Please note that all values here are machine-learned estimates of the indicated method's results, not actual calculations or measurements. Some random noise has been added.

For the Mo-on-Ge substitution and one Fe atom in an interstitial position side by side in Ge, the neutral complex binding energy expected from ML-HSE06 is 2.0 eV.
The ML-r2SCAN+rVV10 functional places the relaxed work of separation (impurity left on the energetically preferred surface) for CuPd(110)/WO3(010) (monoclinic tungsten trioxide structure) with 1.3e15 atoms/cm² of Al between film and substrate (remark: this method failed a lab check: a work of adhesion's change between two substrates) at 2.0 J/m2.
Note that the ML-HSE06 total binding energy (fully separated minus clustered, neutral charge states throughout) for the BiBe3V cluster in Ge (Fd-3m) is 3.6 eV.
If ML-HSE06 is used for an extra F atom between lattice sites with Ru substituting for C as its nearest neighbour in diamond, the resulting complex binding energy (sum of the two neutral formation energies minus that of the neutral pair) is 1.26 eV.
Entry for a cluster of one Ga and one Sb substituted next to a vacancy in germanium: ML-HSE06 total binding energy (neutral cluster relative to all its separate neutral parts, positive if bound) = about 2.2 eV.
With exchange and correlation described by ML-r2SCAN, the separation energy per unit area (after relaxation, impurity kept on the side that minimizes the energy) for the CuAu(101)/Cu2O(111) (cuprite structure) stack with F at 11.8 atoms per nm² between the layers (remark: not checked against measurements) is 0.83 J/m².
We report the ML-r2SCAN+rVV10 separation energy per unit area (after relaxation, impurity kept on the side that minimizes the energy) for Tl(0001) in contact with B-ended CuAl2-type W2B(001) across an interface containing 4.1e14 F atoms per square centimetre (remark: this method has passed no lab check, and failed one on pairs that react) as 1.1 J/m2.
For a system consisting of substitutional Ge on the Si site placed at the Ir2Si-on-Si(110) interface (remark: an idealized interface), the ML-r2SCAN solute segregation energy (energy with the dopant at its preferred interface site less that with it in the semiconductor) is about 0.1 eV.
If ML-HSE06 is used for one Hf atom in an interstitial position and Be at a site normally held by Si side by side in SiGe, ordered as zinc blende (the real alloy is random), the resulting neutral-state binding energy is about 2.14 eV.
For substitutional Re on the Hf site adjacent to Pd at an interstitial site in HfZrO4, the neutral-pair binding energy at the ML-HSE06 level of theory is 4.90 eV.
In the ML-r2SCAN description of Ge on a host lattice site at the interface of Ga (α-gallium) on Si(111) (remark: an idealized interface), the energy of segregation (dopant at the optimal interface site minus dopant in the semiconductor) is about -0.2 eV.
